crystal; symmetry; case; method; remark; result
junction between In₀.₃₁₂₅Ga₀.₆₈₇₅As₀.₇₅Sb₀.₂₅ and In₀.₃₁₂₅Al₀.₁₈₇₅Ga₀.₅As₀.₅Sb₀.₅ grown on AlSb(001); -; -; ML-HSE06 with spin–orbit coupling; this method failed a lab check; valence band offset of the first layer with respect to the second layer 0.1 eV
CsCr3S3; Fmmm; Ba on Cs's site; ML-r²SCAN+rVV10 with HSE06 band edges; further charges may be stable; (+1/0) charge transition level above the VBM 1.5 eV